Estimates from a network trained on simulations for real and hypothetical materials.

Calculations on the Rb2IrF6(01-11) surface in P-3m1, trigonal (from the bulk band edges) with ML-r²SCAN yield an E_vac − E_VBM of 6.12 eV.
Calculations on the GeS2F12(010) surface in Pnnm, orthorhombic (from the bulk band edges) with ML-r²SCAN yield an E_vac − E_VBM of 9.37 eV.
With ML-r²SCAN, we obtain for the AgEr(SO4)2(010) surface in P21/c, monoclinic (from the bulk band edges) (remark: 4f levels left out) an E_vac − E_VBM of 7.31 eV.
With ML-HSE, we obtain for the Sr2Al2O5(010) surface in Pbca, orthorhombic (from the bulk band edges) an E_vac − E_VBM of 4.65 eV.